Estimates for ideal, clean interfaces

[ML-r2SCAN+rVV10] cubic TiIr3(100) covered by FeSi-type PdGa(100): W_sep = 3.69 J m-2